ML-r²SCAN predicts that Cu6IrPd [C2/m] has a solar absorptance of an opaque sample of 33 %.
ML-r²SCAN gives Zr2Fe2SiRu6Au8 [P-4] a solar absorptance of an opaque sample of 39 %.
ML-r²SCAN predicts that CaIr2Al10 [Cmcm] has a solar absorptance of an opaque sample of 41 %.
ML-r²SCAN gives Ta8Ti3AlN12 [I-4] a solar absorptance of an opaque sample of 32 %.